Learned estimates of DFT results for materials that may not exist.

Compound	Space group	System	Functional	Remark	Result
monolayer BiOCl on Au(110)	-	-	ML-r2SCAN+rVV10 with HSE06 band edges	this method failed a lab check	electron injection barrier -0.09 eV
La₇OSb₂N₂	#139	-	ML-r2SCAN+rVV10	-	bulk modulus 80 GPa
Cs₆SrSi₁₇Rh₂Au₂ (101̄) surface	#15	-	ML-r²SCAN	-	ionization potential (IP) 2.72 eV
Ti₅Sn₃As	#193	-	ML-r²SCAN	-	estimated VBM–CBM gap 0.00 eV
SrSn₀.₅Hf₀.₅O₃/LaLu₀.₇₅Sc₀.₂₅O₃ heterojunction on KNbO₃(001)	-	-	an ML model of a dielectric-dependent hybrid with spin–orbit coupling	this method failed a lab check	ΔE_c (LaSc₀.₂₅Lu₀.₇₅O₃ relative to SrHf₀.₅Sn₀.₅O₃) 0.69 eV
Ti₃SnPo₄O₁₆ (101) surface	#5	-	ML-RPBE	-	E_ad of H using RPBE -0.47 eV
WB2 on InP(001)	-	-	ML-r2SCAN with HSE06 band edges	this method failed a lab check	electron injection barrier 0.27 eV
YAu3(AsO2)4(AsO3)16	P-1	(2-10) surface	ML-r2SCAN+rVV10	-	specific surface energy 1.01 J m⁻²
β-Ga₁.₇₅In₀.₂₅O₃/β-Al₁.₂₅In₀.₂₅Ga₀.₅O₃ heterojunction on β-Al₀.₂₅Ga₁.₇₅O₃(001)	-	-	an ML model of a dielectric-dependent hybrid with spin–orbit coupling	this method failed a lab check	ΔE_c (β-Al₁.₂₅In₀.₂₅Ga₀.₅O₃ relative to β-In₀.₂₅Ga₁.₇₅O₃) 0.83 eV
Sr₈Ta₃Bi₂N₅	#12	-	ML-r2SCAN+rVV10	-	estimated VBM–CBM gap 0.00 eV
CaAs₂O₄	#1	-	ML-HSE	-	optical dielectric constant 3.24
Ga₂BiRh	#160	-	ML-r2SCAN+rVV10	-	bulk modulus 75 GPa